Properties predicted by machine learning for materials that may not exist

## ErPt3 on ZnS(110)
ML-r2SCAN with HSE06 band edges results
remark: this method failed a lab check; 4f levels left out
barrier height ΦBn: 1.45 eV

## Ni2B on Ge(111)
ML-r2SCAN with HSE06 band edges results
remark: this method failed a lab check
barrier height ΦBn: 0.61 eV

## MgAu/InGaP₂(001) interface
ML-r2SCAN with HSE06 band edges results
remark: this method failed a lab check
barrier height ΦBn: 0.83 eV

## WB₂/β-Ga₂O₃(001) interface
ML-r2SCAN with HSE06 band edges results
remark: this method failed a lab check
barrier height ΦBn: 0.29 eV